# Output of a DFT surrogate

Formula, Space group, Theory, ε(0)
Lu2PdSe4, No. 62, ML-r²SCAN, 18